Predictions of a model fitted to DFT for materials that may not exist.

Cu9ScSi4 (I4/mcm, #140) / ML-r²SCAN / ρλ product along the best axis: 23.0 ×10⁻¹⁶ Ω m²